These calculated values have been blurred a little, so none is exact.

The predicted hole barrier for amorphous Zr0.7Si0.3O2 on SiGe (remark: a learned potential made the glass; this method failed its lab check), using approximate r2SCAN with hybrid band edges, is 3.9 eV.
Note that the approximate r2SCAN+rVV10 with HSE06 band edges hole barrier for Cmcm BaPd(111) on C2/m Ga4GeO8(001) (remark: this method failed a lab check: a barrier's change between two metals on one substrate) is 3.55 eV.
Note on the HfSi₂/Si (111) contact, with F segregation (remark: this method failed its lab check): hole barrier with approximate r2SCAN with HSE06 band edges is about 0.29 eV.
Applied to the HfIr₃/Si (111) contact (remark: this method failed its lab check), approximate r2SCAN with HSE06 band edges gives the hole barrier as about 1.04 eV.
With exchange and correlation described by approximate r2SCAN+rVV10 with HSE06 band edges, the hole barrier for Pnma Nb2C(100) on P63mc ZnO(10-10) (remark: this method failed a lab check: a barrier's change between two metals on one substrate) is about 2.66 eV.
We report the approximate r2SCAN+rVV10 with HSE06 band edges hole barrier for PbSe (100) [Fm3̄m] contacted by Co₂Al₉ (001) [P2₁/c] (remark: this method failed a lab check: a barrier's change between two metals on one substrate) as about 0.02 eV.
Next is Rh on AlAs(110) (remark: this method failed a lab check: a barrier's change between two contacts on one III–V crystal; this method failed a lab check: a barrier's change between two nitrides or other such compounds on Si or Ge), where approximate r2SCAN with HSE06 band edges puts the hole barrier at about 1.37 eV.
The approximate r2SCAN with HSE06 band edges value of the hole barrier for the largely disordered BaZr/ZrO₂ interface (remark: a learned potential made the glass; doubtful) is 4.43 eV.
As for the Be₂Ga₂O₅/InP insulator-semiconductor interface (remark: a learned potential made the glass; this method failed its lab check), the hole barrier with approximate r2SCAN with hybrid band edges comes out at about 3.1 eV.
